Rough figures, taken from calculations and perturbed at random.

In the approximate r2SCAN description of P migration by the vacancy mechanism in InGaAs2 (P-4m2, ordered zinc-blende, on As's site, paired with a vacancy of As, charge +1), the upper bound on the 3D migration barrier is about 3.2 eV.
The upper bound on the 3D migration barrier obtained with approximate r2SCAN for hydrogen hopping between interstitial positions in bulk 2H-MoS2 (q=-1) is 1.6 eV.
The predicted upper bound on the 3D migration barrier for Mg migration by the interstitial mechanism in SnO2 (P42/mnm, rutile, charge +2), using approximate r2SCAN, is 2.79 eV.
Property: upper bound on the 3D migration barrier; system: Ta migration by the interstitial mechanism in TiO2 (P42/mnm, rutile, charge +5) (remark: r2SCAN's barrier changed by -0.34 eV from the smaller supercell to the larger, so it may not be converged in the cell's size; In r2SCAN another form that isn't compact lies up to 0.2 eV below the one that the barrier counts from); approximate r2SCAN value: 1.5 eV.
In the approximate r2SCAN description of sulfur hopping between interstitial positions in α-quartz SiO2 (q=-2), the upper bound on the 3D migration barrier is 0.2 eV.
In this work, the upper bound on the 3D migration barrier for diffusion of the La_Y-V_Y complex in rhombohedral YOF (q=-3) at the approximate r2SCAN level is 3.93 eV.
This section concerns S migration by the interstitial mechanism in ZrSiO4 (I41/amd, zircon-type, charge +2), whose upper bound on the 3D migration barrier in approximate r2SCAN is 2.66 eV.
In approximate r2SCAN, the upper bound on the 3D migration barrier associated with platinum hopping between interstitial positions in hexagonal La2O3 (q=+2) is about 3.3 eV.
The approximate r2SCAN prediction for the upper bound on the 3D migration barrier of beryllium hopping between interstitial positions in zircon-type HfSiO4 (q=+2) is 2.3 eV.
The value we adopt for the approximate r2SCAN upper bound on the 3D migration barrier of diffusion of the Ta_Hf-V_Hf complex in polar orthorhombic HfO2 (q=-3) is 4.83 eV.
